Surrogate-model predictions

With estimated r²SCAN+rVV10, we obtain for a Pm-3m ThTe (110)/P2_1/c Ba2TiO4 (10-1) junction (remark: this method failed a lab check: work of separation) an ideal work of separation of 1.3 J/m^2.

Calculations on a Pm-3m Ti3AlN (110)/Pmmn Cu3Ge (100) junction with estimated r²SCAN+rVV10 yield an ideal work of separation of 3.7 J/m^2.

Calculations on a Cmcm NbB (010)/Pm-3m HoHg (100) junction with estimated r²SCAN+rVV10 yield an ideal work of separation of 3.5 J/m^2.

Calculations on P4132 Mo3Al2C(100) on Pm-3n Mo3Si(100) with estimated r²SCAN+rVV10 yield an ideal work of separation of 5.2 J/m^2.

With estimated r²SCAN+rVV10, we obtain for a P-43m Cu3NbS4 (110)/Fd-3m La2Zr2O7 (110) junction an ideal work of separation of 0.7 J/m^2.

Calculations on Fd-3m MgCu2(111) on P-3m1 TiTe2(0001) with estimated r²SCAN+rVV10 yield an ideal work of separation of 1.2 J/m^2.

With estimated r²SCAN+rVV10, we obtain for an I4_1/amd Sn (100)/I4/mmm La2BiO2 (103) junction an ideal work of separation of 0.9 J/m^2.

Calculations on a Fm-3m TbN (100)/Fm-3m AgBr (100) junction with estimated r²SCAN+rVV10 yield an ideal work of separation of 0.9 J/m^2.